Surrogate-model predictions for possibly hypothetical materials (not calculations).

ML-r²SCAN+rVV10 with HSE06 band edges run on P-421m BaS3(001) on R-3m Bi2Te3(0001) finished: VBM of BaS3 relative to Bi2Te3 = -1.16 eV
ML-r²SCAN+rVV10 with HSE06 band edges run on cubic InSb (100) with a tetragonal MgF2 (100) overlayer finished: VBM of MgF2 relative to InSb = -6.98 eV